| Crystal | Symmetry | Case | Functional | Workfunction [eV] |
|---|---|---|---|---|
| Mg4Au2Sn5 | P2/m | (010) surface | ML-r²SCAN | 4.13 |
| Ga₂MoSi₃(111) | P4/nmm | - | ML-r²SCAN | 4.41 |
| Nb₃MoN₆(010) | Pmc2₁ | - | ML-r²SCAN | 5.34 |
| ZrPd₄Au₇(111) | P1̄ | - | ML-r²SCAN | 4.80 |
| Sc3IrAg2 | Cmmm | (010) surface | ML-r²SCAN | 3.63 |
| MnZn₄Fe₃Co₃Pt(112̄3) | R3̄m | - | ML-r²SCAN | 4.37 |
| Ho3Pt4Te7 | C2/m | (20-1) surface | ML-r²SCAN | 4.70 |
| VP(001) | P2/m | - | ML-r²SCAN | 5.26 |